Surrogate-model predictions for real and hypothetical materials.

We ran ML-DFT-r2SCAN on Sc2SiTe [I41/amd] and found that its phonon-limited resistivity at 300 K is 31.0 μΩ cm.
When a dilute W impurity in Al [#225] is calculated with ML-DFT-r2SCAN, the heat of solution from its element is -0.13 eV.
We ran ML-r2SCAN+rVV10 on amorphous HfO$_2$–Al$_2$O$_3$–ZrO$_2$–SiO$_2$ (65.1 mol% HfO$_2$, 16.3 mol% Al$_2$O$_3$, 12.8 mol% ZrO$_2$, 5.8 mol% SiO$_2$) (remark: a learned potential made the glass) and found that its formation energy is -3.55 eV/atom.
When the (110) facet of Ca$_4$B$_6$O$_{13}$ [#217] is calculated with ML-DFT-r2SCAN, the ionization energy is 5.71 eV.
We ran ML-DFT-r2SCAN on the (211) surface of HfTiRhIr [F-43m] and found that its work function is 3.82 eV.
When an aluminum substitutional on zirconium in MgZrN$_2$ [#141] is calculated with ML-r2SCAN with HSE06 band edges (remark: further charges may be stable), the transition level above valence band (0/-1) is 0.02 eV.
When amorphous Ta43Sr33Al24 is calculated with ML-DFT-r2SCAN (remark: a learned potential made the glass; the modulus is about 15% above a fully relaxed glass's), the Young's modulus is 44.2 GPa.
When Sr2V3Zn2Ni2O13 [Pmmn] is calculated with ML-r2SCAN+U, the mean electron effective mass is 11.0 m_e.
We ran ML-DFT-r2SCAN on the (0001) facet of BaSrTaGaO$_6$ [#162] (from the bulk band edges) and found that its ionization energy is 4.50 eV.
We ran ML-r2SCAN+rVV10 on single-layer PdS$_2$ supported on RhTe$_2$ and found that its unrelaxed work of separation is 0.32 J/m².
We ran ML-r2SCAN+rVV10 on bilayer AgB(OH)4 (remark: this method failed a lab check) and found that its work of separation is 0.570 J/m².
When the (10$\bar{1}$1) facet of Ti$_6$AlPt$_2$C$_3$ [#191] is calculated with ML-RPBE, the adsorption energy of H by RPBE is -0.78 eV.